Machine-learning estimates for materials that may not exist (not simulated directly).

When RhHf₆Mn₄ in Cmcm, #63 is calculated with ML-DFT (r2SCAN), the least unscreened plasma energy over polarisations is 1.65 eV.
We ran ML-r2SCAN+rVV10 shifted to the HSE06 gap on Ge₅H₁₀N₂O₆ in P2₁, #4 and found that its birefringence at long wavelengths is 0.037.
We ran ML-r2SCAN+rVV10 with HSE06 band edges on NaCl(100) on top of Na₂Se(110), lattice match 3 and found that its conduction offset (film less substrate) is 1.05 eV.
When LaPd₄Sb in F-43m, #216 is calculated with ML-DFT (r2SCAN), the mean sound speed is 1.78 km/s.